Task: estimate the ML-r2SCAN result for a-Cu0.63Zr0.37 (remark: a learned potential made the glass; the modulus is about 15% above a fully relaxed glass's).
Answer: Young's modulus E 86 GPa

Task: estimate the ML-r2SCAN+rVV10 result for the antimony(01-12)/ML tin diselenide junction.
Answer: Wad (unrelaxed) 0.38 J/m²

Q: What does ML-r2SCAN+rVV10 with HSE06 band edges give for a tellurium(10-10)/arsenic telluride (001) junction, coincidence cell 2?
A: The VBM of Te relative to As2Te3 is 0.18 eV.

Q: What does ML-r2SCAN give for the (131) surface of Sr5ZnO6 in C2/m?
A: The ionization energy is 3.76 eV.

Q: What does an ML model of a dielectric-dependent hybrid + spin-orbit coupling give for the potassium niobate/Na0.5Ag0.5TaO3 heterojunction, coherently strained to (001)-oriented PrScO3 (remark: this method failed a lab check)?
A: The VBM of KNbO3 relative to Na0.5Ag0.5TaO3 is -0.19 eV.

Q: What does ML-HSE06 give for Zn3Mg6SrO10 in No. 12?
A: The predicted bandgap is 4.17 eV.

Q: What does ML-r2SCAN+U give for CuFeAl7Pa7O32 in No. 5?
A: The predicted bandgap is 0.59 eV.

Task: estimate the ML-r2SCAN result for CaAs2Al2Ge2 in P-6m2.
Answer: shear modulus μ 44.2 GPa